Estimates, from a fitted model

Table. ML-estimated coefficient of linear thermal expansion [10⁻⁶/K].
Rh0.94Ni0.06 = 9
Yb0.94Ho0.06BrO = 15
Ti0.66Si0.34N (Fm-3m) = 10
Ga2Fe3Si0.9Ge2.1O12 = 6.4
Al0.262Fe1.96Co0.04N0.658 = 14
HoSi2PS8 = 11
Zr0.97Sc0.03O1.9009 = 7.9
Co2Mg3Ge3O12 = 7.5